Estimated by a model fitted to DFT

estimated HSE06 gives a complex of potassium at a hafnium site and a Mg_Hf substitution in m-HfO2 (remark: shallow levels aren't counted) a thermodynamic -1/-3 level above the valence band of 1.67 eV. estimated HSE06 gives the nearest-neighbour configuration of a single O atom replacing Si and the N-on-C substitution in 3C-SiC a binding energy associated with N_C(+1) + O_Si(0) → N_C–O_Si(+1) of 1.28 eV. ML-predicted HSE06 predicts that the first-neighbour pair formed by the Fe-on-Al substitution and the Fe-on-Al substitution in alpha-Al2O3 (R-3c) (remark: shallow levels aren't counted) has a transition level above valence band (-3/-4) of 7.97 eV.